{"formula": "Hf3Sc4TePbO16", "sg": "P1", "xc": "ML-r²SCAN", "hole mass [m_e]": 4.0}
{"formula": "trigonal KMnCrF6", "sg": "P-31c", "xc": "ML-r2SCAN+U", "hole mass [m_e]": 37}